Surrogate-model predictions

Task: estimate the ML-HSE06 result for V_O-mediated P_O diffusion in tetragonal TiSrO3 (q=+1).
Answer: migration barrier 1.31 eV

Q: What does estimated r2SCAN give for interstitial Be diffusion in rhombohedral YOF (q=+2)?
A: The migration barrier is 1.09 eV.

Task: estimate the ML-predicted r2SCAN result for V_Ag-mediated Mg_Ag diffusion in fcc Ag.
Answer: migration barrier 0.59 eV

Task: estimate the ML-predicted r2SCAN result for interstitial Pd diffusion in α-quartz GeO2 (q=+3).
Answer: migration barrier 0.76 eV

Q: What does ML-HSE06 give for interstitial vanadium diffusion in 3C-SiC (q=+3)?
A: The migration barrier is 2.94 eV.

Q: What does ML-predicted r2SCAN give for interstitial Mn diffusion in ordered zinc-blende SiGe (q=-1)?
A: The migration barrier is 0.78 eV.

Task: estimate the estimated r2SCAN result for V_Si-mediated Hf_Si diffusion in diamond-cubic Si (q=-2).
Answer: migration barrier 2.26 eV

Task: estimate the ML-estimated HSE06 result for V_Zr-mediated Re_Zr diffusion in monoclinic ZrO2 (q=-1).
Answer: migration barrier 3.35 eV